Estimates, from a fitted model

# ML-estimated modulus of rigidity [GPa]; ML-estimated Debye temperature Θ_D [K]; ML-estimated formation enthalpy [eV/atom]; ML-estimated polycrystalline Young's modulus [gigapascals]; ML-estimated bulk modulus B [gigapascals]
SbH3O4: 38.5 456 -1.28 96 57
Rb4V5CdI0.7Cl0.3O15: 18.1 284 -2.32 47.1 37.9
AlZn2: 35.6 352 -0.07 100 80
Nd2.51CoMg2.49: 18.1 219 -0.16 48.9 44.7
RbNd2HO3: 37.0 311 -2.74 94 71
Fe2.925Ca0.081Mg0.069Al1.9Si2.8Ge0.2O12: 94 707 -2.72 234 178
MnZnS2: 24.3 304 -1.02 65 65
Ge3Y0.6Bi2.4O10.5: 37.8 336 -1.87 94 69
Tm2Cd2O5: 49.4 328 -2.76 131 135
chromium(VI) fluoride: 7.7 226 -2.03 19.0 11.2
elemental fluorine: 3.52 157 -0.22 8.9 4.01
SbCu3 (Pmmn): 34.7 260 -0.03 97 100
FeMo (P213): 97 436 0.01 267 249
ScNb2C: 66 393 -0.50 174 150
CS: 2.69 137 0.37 6.7 4.15
GeS1.8Se0.2: 13.1 224 -0.44 32.2 19.8
praseodymium dititanate: 82 500 -3.62 218 169
LaZr6.04Pd0.05: 30.9 239 -0.05 83 73
Ba8TeO2F18: 23.6 264 -3.68 61 54
Yb4SiTe4: 24.0 180 -1.44 60 42.0
Nb4Bi2SeO15: 41.5 344 -2.19 108 90
scandium orthoarsenate: 75 584 -2.58 196 175
Ru0.95Ni0.05: 177 531 0.02 450 312
Ta0.94Mg0.06 (Im-3m): 69 261 0.00 181 191
Sm1.6Eu2.4CdCo: 16.6 158 -0.23 42.8 34.4
Al0.8Co6.32W0.8272Ti0.0528: 98 451 -0.09 259 207
Tc2Mg3: 39.7 327 0.02 105 103
Ni3Hf0.2Sn3.8 (C2/m): 54 296 -0.29 143 117
Fe2.7Ni0.3Si: 75 464 -0.27 200 173
Sr6Ni7Br26: 9.7 158 -1.43 25.9 22.0
CrNi3 (I4/mmm): 94 478 0.00 248 188
SrFe1.63Co0.37As2: 36.5 268 -0.62 93 65